Compound  Symmetry  Theory  Predicted band gap [eV]
InAl2S3  P212121  ML-DFT-HSE06  1.75
Li3BrGeO5  Pna21  ML-DFT-HSE06  4.35